- Ni₃Co₈(001) (space group C2/m): an ML model of the study of adsorption in HSE06+D4 (starting from r2SCAN's structures) hydrogen adsorption energy E_ads at the HSE06-D4 level -0.7 eV
- Y₃Ir₃Si (space group C2/m): ML-r²SCAN estimated VBM–CBM gap 0.0 eV
- RbF(100) [Fm3̄m] deposited on B₆P(0001) [R3̄m], fit 2: ML-r2SCAN+rVV10 with HSE06 band edges VBO (RbF relative to B₆P) -1.6 eV
- ZrHfO4 (space group P2/c), (10-1) surface, from the bulk band edges: ML-r²SCAN valence band maximum below the vacuum level 6.7 eV